Predictions of a model fitted to DFT for possibly hypothetical materials (not simulated directly)

Compound & Space group & Theory & Result \\
\hline
La$_{4}$AlSi$_{3}$Ni$_{4}$Rh & P6$_{3}$mc & ML-DFT (r2SCAN) & 700–1350 nm absorption cross section per volume of a sphere in water in the small-particle limit 5.6 μm²/μm³ \\
NiPt$_{2}$Te$_{2}$ & C2/c & ML-r2SCAN+rVV10 & CIELAB lightness L* 79 \\